AuPt5La8 [I-4, no. 82] was studied in ML-r2SCAN meta-GGA, where its plasma energy equals 1.90 eV.